Q: What does an ML model of a dielectric-dependent hybrid + SOC give for the junction between NaNb0.25Ta0.75O3 and KNbO3, strained to KNbO3 (001) (remark: this method failed a lab check)?
A: The electron barrier from the first layer into the second is -0.70 eV.

Q: What does ML-r²SCAN+rVV10 with HSE06 band edges give for NiSi2(111)/arsenene monolayer (remark: this method failed a lab check)?
A: The electron barrier is 0.75 eV.

Q: What does ML-r2SCAN give for CaCuSb [P-6m2, hexagonal]?
A: The plasma frequency is 1.31 eV.

Task: estimate the ML-r2SCAN result for the (100) facet of perovskite NdNiO3 [Pnma, orthorhombic].
Answer: surface energy 1.46 J/m2